| Formula | Symmetry | Functional | Remark | Result |
|---|---|---|---|---|
| crystalline Pt3Ru in contact with Al2O3 | - | ML-DFT (r2SCAN) | a learned potential made the glass | unrelaxed W_sep 1.27 J m-2 |
| ZnGePd6Pt | R-3m | ML-DFT (r2SCAN) | - | resistivity ρ at 300 K 17.0 μΩ-cm |
| Nb3Mn4Mg2Cs3Cl27 | P2_1/m | ML-r²SCAN+U+rVV10 | - | effective mass of a hole (m*_h) 10.0 m_0 |
| TlBiSe2 (thallium bismuth selenide) | P-3m1 | ML-r²SCAN and r²SCAN+rVV10 | - | electronic part of the relative permittivity (ε_el) 15.8 |